The numbers that follow are not calculations or measurements: all are machine-learned estimates of what the specified method would give. Some random noise has been added.

The ML-DFT (r2SCAN) dopant segregation energy (best interface site relative to the semiconductor interior, negative if the interface is preferred) for an interstitial F atom located at the Si(100)/ScNi boundary (remark: an idealized interface) is about -1.86 eV.
ML-DFT (r2SCAN) predicts the film-substrate work of separation (including relaxation, with the impurity remaining on the surface where it is more stable) for the NiAl(110)-on-Ti-terminated aluminium diboride-type TiB2(0001) interface carrying B at an areal density of 3.4 nm^-2 (remark: not checked against measurements) to be 3.7 J/m2.
Using ML-DFT (r2SCAN), we find that the separation energy per unit area (after relaxation, impurity kept on the side that minimizes the energy) for Ir(001) in contact with zircon-type ZrSiO4(100) across an interface containing 4.2e14 F atoms per square centimetre (remark: not checked against measurements) is about 1.0 J/m2.
The ML-hybrid DFT (HSE06) data give the binding energy (positive if they attract) (between neutral defects) for the (Co_Cd–Ni_Cd) defect complex in zinc-blende cadmium telluride as 0.7 eV.
Based on ML-hybrid DFT (HSE06), the complex binding energy for neutral pair from neutral constituents (positive = bound) for S on Ge's site next to W on Si's site in zinc-blende SiGe (F-43m, an ordered alloy) is estimated at 2.1 eV.
The E_b (> 0 is attractive) for neutral defects obtained with ML-hybrid DFT (HSE06) for a lithium interstitial defect complexed with a tantalum interstitial defect in C-type scandium sesquioxide is 0.4 eV.
The ML-DFT (r2SCAN) result for the work of adhesion (energy per area to part the interface into relaxed surfaces, leaving the impurity where the energy is lower) of Ta(110) on rock salt-type ZrN(001) with Zr impurities at 8.6e14 cm⁻² trapped beneath the film (remark: not checked against measurements) is 2.5 J/m2.
This section concerns interstitial N next to interstitial Zr in zinc-blende CdTe (F-43m), whose Eb (energy released on pairing) for neutral defects in ML-hybrid DFT (HSE06) is 4.3 eV.
Applied to a F_As-La_Ga pair in cubic gallium(III) arsenide, ML-hybrid DFT (HSE06) gives the binding energy of the complex (positive if bound) for neutral pair from neutral constituents as 2.0 eV.
Note on a F–S defect pair (F_O–S_O) in m-HfO2: binding energy Eb (neutral pair from neutral constituents, positive = bound) with ML-hybrid DFT (HSE06) is about 0.2 eV.
With the ML-DFT (r2SCAN) functional, the segregation energy per dopant atom for a substitutional Zn atom in the interfacial region of amorphous Ho2Si2O7/Si(100) (remark: an idealized interface; a learned potential made the glass) works out to -0.9 eV.
The predicted complex binding energy for neutral defects (isolated defects minus complex) for Nb incorporated on the In sublattice paired with Se incorporated on the P sublattice (Nb<sub>In</sub>–Se<sub>P</sub>) in InP, using ML-hybrid DFT (HSE06), is 0.51 eV.
The ML-hybrid DFT (HSE06) number for the total cluster binding energy of a cluster of one Al and three Se substituted next to a vacancy in diamond cubic silicon (Fd-3m) (remark: all defects neutral) is 8.54 eV.
Note on a Ru–Pt defect pair (Ru$_\text{i}$–Pt$_\text{i}$) in α-Ge: binding energy (positive means attraction) for neutral pair from neutral constituents with ML-hybrid DFT (HSE06) is 1.32 eV.
Entry for an interface holding a sheet density of 1.1e15 Mg atoms per cm² between W(110) and X2 oxyorthosilicate-type Y2SiO5(-111) (remark: this method failed a lab check: a work of adhesion's change between two substrates): ML-r2SCAN+rVV10 interfacial work of separation (both surfaces relaxed, impurity retained by the one that binds it more strongly) = 1.24 J/m2.
